Machine-learning estimates, not calculations

When N interstitial migration in polar orthorhombic HfO2 (singly negative) is calculated with ML-predicted r2SCAN meta-GGA, the migration barrier is 0.87 eV.
When a S–Cu defect pair (S_W–Cu_i) in 2H-WS2 (P63/mmc) is calculated with surrogate HSE06 hybrid DFT (remark: shallow levels aren't counted), the transition level above valence band (0/-1) is 0.81 eV.
We ran ML-estimated HSE06 hybrid DFT on interstitial Cl next to interstitial Na in MgO (Fm-3m) and found that its binding energy (positive if they attract) (Cl_i(-1) + Na_i(+1) → Cl_i–Na_i(0)) is 0.73 eV.
When Sb on Si's site next to interstitial Li in diamond cubic Si (Fd-3m) is calculated with ML-estimated HSE06 hybrid DFT, the binding energy (positive if they attract) (Fermi level at the conduction band's bottom) is -0.1 eV.